Ba₈Ca₇Cu₂H₃₂ in C2/m, #12 was studied in ML-r²SCAN, where its electronic contribution to the dielectric constant equals 4.19.

Within ML-r²SCAN, melt-quenched amorphous La₀.₆₄B₀.₃₆O₀.₆N₀.₆ (remark: a learned potential made the glass) is found to have a total dielectric constant (electronic + ionic) of 22.6.

Within ML-HSE06, Ru on Zn's site in ZnSb2O4 in P42/mbc (remark: further charges may be stable) is found to have a (0/1+) donor level above the valence band of 2.17 eV.

Within ML-r2SCAN+rVV10, a-Ga₅₉In₁₇Si₂₄ (remark: a learned potential made the glass) is found to have a ΔE_form of 0.16 eV per atom.

I41/amd Mo2N(101) on Cmme Pb2OClF(010) was studied in ML-r2SCAN+rVV10 with HSE06 band edges (remark: this method failed a lab check), where its barrier height ΦBn equals 0.67 eV.

Within ML-r²SCAN, LaPt₅/GaP(110) is found to have a specific interfacial energy of 0.39 J/m2.

Within ML-r²SCAN, Hg₂MgZnSe₄ in P-42m, #111 is found to have a rigidity modulus of 17.6 GPa.

Within ML-r²SCAN, a dilute Hf solute in Ru in P63/mmc is found to have a heat of solution ΔH_sol from the pure element of -0.52 eV.

C₅H₁₂ClPOs in P2₁/m, #11 was studied in ML-r2SCAN+rVV10, where its estimated E_gap equals 3.20 eV.

MgAl2SbAsSe4 in R-3m was studied in ML-r2SCAN+rVV10 (remark: without LO-TO splitting), where its ω_max(Γ) equals 434 cm-1.

Li2MgBr4 in Cmmm was studied in ML-r2SCAN+rVV10 (remark: without LO-TO splitting), where its ω_max(Γ) equals 319 cm-1.

K2Zn2(SO4)3 in P213 was studied in ML-HSE06, where its electronic contribution to the dielectric constant equals 2.47.